## (111) Cu3NaSe2 surface [C2/m]
ML-r2SCAN results
specific surface energy: 0.3 J m⁻²